Ta<sub>6</sub>NdSe<sub>8</sub> in R-3, no. 148 by ML-DFT-r2SCAN -> shear modulus G 58 GPa